Estimated by a model fitted to DFT

Calculations on Fm-3m LaTe(100) on P63/mmc GaSe(0001) with ML-predicted r2SCAN+rVV10 (remark: this method failed a lab check: work of separation) yield a work of separation of 0.48 J/m².

Calculations on SrN₆(001) [Fddd] covered by Ag(110) [Fm3̄m] with ML-predicted r2SCAN+rVV10 (remark: this method failed a lab check: work of separation) yield a work of separation of 0.5 J/m².

With ML-predicted r2SCAN+rVV10, we obtain for GdVO₄(110) [I4₁/amd] covered by Li(100) [Im3̄m] (remark: this method failed a lab check: work of separation) a work of separation of 1.5 J/m².

Calculations on CdSe(110) [F4̄3m] covered by Ga₂AsP(100) [P4̄m2] [zincblende (110)] with ML-predicted r2SCAN+rVV10 yield a work of separation of 0.59 J/m².

Calculations on AgLaOS(001) [P4/nmm] covered by YGe₃(010) [Cmcm] with ML-predicted r2SCAN+rVV10 (remark: this method failed a lab check: work of separation) yield a work of separation of 2.26 J/m².

Calculations on WB₂(101̄2) [P6₃/mmc] covered by Nb₂C(100) [Pnma] with ML-predicted r2SCAN+rVV10 yield a work of separation of 4.44 J/m².

Calculations on AlTi₄N₃(0001) [P6₃/mmc] covered by Fe₄N(100) [Pm3̄m] with ML-predicted r2SCAN+rVV10 yield a work of separation of 5.07 J/m².

Calculations on the Li(110)/OsB₂(210) (ruthenium diboride type) interface with ML-predicted r2SCAN+rVV10 (remark: this method has passed no lab check, and failed one on pairs that react) yield a work of separation of 2.66 J/m².

Calculations on Ba₃V₂O₈(0001) [R3̄m] covered by B₁₃C₂(011̄2) [R3̄m] with ML-predicted r2SCAN+rVV10 (remark: this method failed a lab check: work of separation) yield a work of separation of 1.22 J/m².

Calculations on CaO₂(001) [I4/mmm] covered by Ga₃PO₇(112̄0) [R3m] with ML-predicted r2SCAN+rVV10 yield a work of separation of 1.49 J/m².

With ML-predicted r2SCAN+rVV10, we obtain for I-4m2 KGa3(112) on I-4 Cu2ZnGeTe4(001) a work of separation of 1.2 J/m².

With ML-predicted r2SCAN+rVV10, we obtain for Hf(101̄1) [P6₃/mmc] covered by Ni₃Sn₄(001) [C2/m] a work of separation of 3.36 J/m².

With ML-predicted r2SCAN+rVV10, we obtain for P63/mmc K3Sb(0001) on I41/amd YPO4(100) a work of separation of 0.45 J/m².

Calculations on PtGe₂(010) [Pnnm] covered by SmRh(111) [Pm3̄m] with ML-predicted r2SCAN+rVV10 yield a work of separation of 2.94 J/m².

Calculations on TiTc(110) [Pm3̄m] covered by PdCu₃(111) [Pm3̄m] with ML-predicted r2SCAN+rVV10 yield a work of separation of 4.13 J/m².

Calculations on MgSe₂(110) [Pa3̄] covered by Au(110) [Fm3̄m] with ML-predicted r2SCAN+rVV10 (remark: this method failed a lab check: work of separation) yield a work of separation of 1.19 J/m².

Calculations on SiTe₂(101̄0) [P3̄m1] covered by LaSn₃(111) [Pm3̄m] with ML-predicted r2SCAN+rVV10 yield a work of separation of 0.76 J/m².

Calculations on Sr₃P₂O₈(011̄2) [R3̄m] covered by Nb₃Au(110) [Pm3̄n] with ML-predicted r2SCAN+rVV10 (remark: this method failed a lab check: work of separation) yield a work of separation of 1.76 J/m².

Calculations on Zr(0001) [P6₃/mmc] covered by YSi(001) [Cmcm] with ML-predicted r2SCAN+rVV10 yield a work of separation of 2.74 J/m².

With ML-predicted r2SCAN+rVV10, we obtain for Cmcm ScGe(010) on P-6m2 WN(10-10) a work of separation of 2.25 J/m².

With ML-predicted r2SCAN+rVV10, we obtain for FeNi₃(111) [Pm3̄m] covered by TaS₂(0001) [P6₃/mmc] a work of separation of 2.01 J/m².

With ML-predicted r2SCAN+rVV10, we obtain for NaH(100) [Fm3̄m] covered by Al(111) [Fm3̄m] (remark: this method failed a lab check: work of separation) a work of separation of 0.45 J/m².

With ML-predicted r2SCAN+rVV10, we obtain for Pm-3m ZrRu(110) on Pm-3m VIr3(111) a work of separation of 5.03 J/m².

With ML-predicted r2SCAN+rVV10, we obtain for La₄O₄Se₃(110) [Amm2] covered by Na₂HgO₂(110) [I4/mmm] a work of separation of 0.9 J/m².